Source of all values: a machine-learned model estimating the named method's output, not calculations or measurements. Some random noise has been added.

The bulk-to-interface segregation energy for interstitial Au at an interface site in the Na (bcc)/Si(110) stack (remark: an idealized interface), according to estimated r2SCAN, is -3.29 eV.
Question: For an interstitial N atom located at the Si(001)/amorphous Si0.9Ge0.1O2 boundary (remark: an idealized interface; a learned potential made the glass), what is the interface segregation energy (lowest-energy interface site minus semiconductor bulk site) in estimated r2SCAN? Answer: about -2.6 eV.
Method: estimated r2SCAN; property: segregation energy (energy change on moving the dopant from inside the semiconductor to its most stable interface site); structure: As occupying one Si site at the interface of Ca on SiGe(001) (remark: an idealized interface); value: -0.52 eV.
[estimated r2SCAN] The solute segregation energy (energy with the dopant at its preferred interface site less that with it in the semiconductor) for an extra Cl atom between lattice sites at the interface of Si(001) with an overlayer of Pd (remark: an idealized interface) is -1.9 eV.
Estimated segregation energy (dopant energy at the best interface site minus that inside the semiconductor) for Ga occupying one Si site at the interface of Si(001) with an overlayer of RuZn3 (relaxed from COD 7007706) (remark: an idealized interface) (estimated r2SCAN): about -1.3 eV.
Our estimated r2SCAN estimate of the minimum segregation energy (interface minus semiconductor interior, at the most favourable site) for an interface between amorphous Tm0.7Al0.3O0.91N0.39 and SiGe3(001) containing the B_i defect (remark: an idealized interface; a learned potential made the glass) is -3.15 eV.
Here the interfacial segregation energy for one Cu atom in an interstitial position at an interface site in the Ta5B6/Si(110) stack (remark: an idealized interface) is given by estimated r2SCAN as -1.38 eV.
The segregation energy (dopant energy at the best interface site minus that inside the semiconductor) that estimated r2SCAN assigns to the Pt interstitial in the interfacial region of V3B2/Si(111) (remark: an idealized interface) is -2.7 eV.
Density functional theory with estimated r2SCAN puts the minimum segregation energy (interface minus semiconductor interior, at the most favourable site) for an interface between CoSi2 (fluorite type) and Si(110) containing Zn at a site normally held by Si (remark: an idealized interface) at -1.29 eV.
The energy of segregation (dopant at the optimal interface site minus dopant in the semiconductor) obtained with estimated r2SCAN for the B_Si substitutional defect at the Si(001) face beneath a layer of LaZn (remark: an idealized interface) is -0.6 eV.
Estimated r2SCAN dopant segregation energy for a single Sb atom replacing Si in the interfacial region of PtGa2/Si(111) (remark: an idealized interface): about -0.85 eV.
The estimated r2SCAN segregation energy (final minus initial energy as the dopant leaves the semiconductor interior for the best interface site) for Ge at a site normally held by Si at the interface between Zn and Si(111) (remark: an idealized interface) is -0.3 eV.
The estimated r2SCAN number for the best-site segregation energy (interface minus semiconductor interior) of an interface between Hf2Cu and Si(001) containing Be at a site normally held by Si (remark: an idealized interface) is about -2.00 eV.
Q: What is the estimated r2SCAN segregation energy for an extra Mn atom between lattice sites at the interface of Ge(001) with an overlayer of V3Si (remark: an idealized interface)? A: about -3.66 eV.
We report the estimated r2SCAN interface segregation energy (referenced to the dopant inside the semiconductor, negative if the best interface site attracts it) for one Nb atom in an interstitial position at an interface site in the HfGe/Si(110) stack (remark: an idealized interface) as -3.03 eV.
The entry for one S atom in an interstitial position at the boundary between Si(001) and a film of Cr3Ga (remark: an idealized interface) records the estimated r2SCAN dopant segregation energy as -3.4 eV.
Density functional theory with estimated r2SCAN puts the interfacial segregation energy for the Zr5Ge3 (Mn5Si3 type)/Si(111) interface with a single Li interstitial (remark: an idealized interface) at -0.6 eV.
